# Surrogate-model predictions for real and hypothetical materials

ML-r2SCAN+rVV10 run on RhTaTe3 (P21/m), neutral Te vacancy, Te-rich finished: defect formation energy = 2.2 eV
ML-r2SCAN run on Fe2ZnC (R-3m), neutral Fe vacancy, Fe-rich finished: defect formation energy = 1.4 eV
ML-r2SCAN run on tetragonal Mn₂Ni₅Ge (P4/mmm), neutral Mn vacancy, Mn-rich conditions finished: defect formation energy = 1.8 eV
ML-r2SCAN run on La4Si3 (I-43d), neutral La vacancy, La-rich finished: defect formation energy = 3.3 eV
ML-r2SCAN run on tetragonal Cr₂Ge (I4/mmm), neutral Ge vacancy, Ge-rich conditions finished: defect formation energy = 1.6 eV
ML-r2SCAN run on cubic Ag₃Pb (Pm3̄m), neutral Ag vacancy, Ag-rich conditions finished: defect formation energy = 0.3 eV
ML-r2SCAN run on orthorhombic Ca₂CuGe₃ (Fmmm), neutral Ca vacancy, Ca-rich conditions finished: defect formation energy = 3.1 eV
ML-r2SCAN run on triclinic CuMg₄O₅ (P1), neutral O vacancy, O-rich conditions finished: defect formation energy = 3.9 eV
ML-r2SCAN+rVV10 run on orthorhombic NiCd₃Te₄ (Pmn2₁), neutral Ni vacancy, Ni-rich conditions finished: defect formation energy = 0.9 eV
ML-r2SCAN run on orthorhombic Ba₃Bi₂Au₃Tl (Amm2), neutral Au vacancy, Au-rich conditions finished: defect formation energy = 0.7 eV
ML-r2SCAN run on hexagonal TbIr₂TlAs₂ (P6₃/mmc), neutral Tb vacancy, Tb-rich conditions finished: defect formation energy = 4.4 eV
ML-r2SCAN run on monoclinic ordered Sn₀.₅Si₀.₅C (Pc), neutral Sn vacancy, Sn-rich conditions finished: defect formation energy = 4.5 eV
ML-r2SCAN run on La3InC24 (P-6m2), neutral C vacancy, C-rich finished: defect formation energy = 2.3 eV
ML-r2SCAN+U run on orthorhombic ordered Sr₀.₅Ca₀.₅Mg₀.₅Zn₀.₅NiO₃ (Cmcm), neutral Zn vacancy, Zn-rich conditions finished: defect formation energy = 4.1 eV
ML-r2SCAN run on cubic CuTl₂S₄ (Fd3̄m), neutral Cu vacancy, Cu-rich conditions finished: defect formation energy = 1.7 eV
ML-r2SCAN run on rhombohedral Mg₅Zr₇Ag₆Pd₉Au₁₂ (R3̄m), neutral Au vacancy, Au-rich conditions finished: defect formation energy = 1.0 eV